crystal & space group & system & method & remark & transition level ε(0/1-) measured from the VBM [eV] \\
\hline
MgZn2Se2S & Cmc21, no. 36 & N-on-S substitution & ML-r2SCAN+rVV10 with HSE06 band edges & further charges may be stable & 0.5 \\
Te2SeO7 & Pmn21 & V on Te's site & ML-HSE06 & further charges may be stable & 2.0 \\
Ra6Bi2O11 & P1, no. 1 & interstitial H & ML-r2SCAN with HSE06 band edges & further charges may be stable & 2.2 \\
Cu2CdGeSe2S2 & Fmm2, no. 42 & N-on-S substitution & ML-r2SCAN with HSE06 band edges & further charges may be stable & 0.2 \\
GaSb & F-43m & Zn on Ga's site & ML-HSE06 & further charges may be stable & 0.0 \\
PbSn7O16 & Cmmm, no. 65 & Al-on-Pb substitution & ML-HSE06 & further charges may be stable & 0.8 \\
La3Au3Bi4 & I-43d, no. 220 & La vacancy & ML-r2SCAN+rVV10 with HSE06 band edges & further charges may be stable & 0.1 \\
CoRu3Sb9Te3 & R-3 & Co vacancy & ML-HSE06 & further charges may be stable & 0.2 \\